Surrogate-model predictions (not first-principles results):

| compound | symmetry | theory | elastic anisotropy index Aᵁ |
|---|---|---|---|
| RbCu₄As₂ | No. 148 | ML-r2SCAN | 2.28 |
| YNiAl | No. 189 | ML-r2SCAN | 1.67 |
| Sr2Zr16AlSi3 | I212121 | ML-r2SCAN | 0.29 |
| SAgB | No. 10 | ML-r2SCAN | 7.1 |
| Sr₂Fe₃ | No. 164 | ML-r2SCAN+rVV10 | 4.0 |
| CdSn₂Te₂P | No. 10 | ML-r2SCAN+rVV10 | 1.42 |
| FeGeP₁₈Pt₄Rh₃ | No. 8 | ML-r2SCAN | 0.284 |
| Y₂Sn₂HgSeS | No. 150 | ML-r2SCAN | 0.67 |
| Zr3Cu2Zn4 | Cccm | ML-r2SCAN | 0.47 |
| Ca₃P₂Si₃O₁₂ | No. 230 | ML-r2SCAN+U | 0.088 |
| ordered Hf₀.₇₅Ti₀.₂₅Ga₂ | No. 160 | ML-r2SCAN | 0.039 |
| TiHgB | No. 189 | ML-r2SCAN | 0.81 |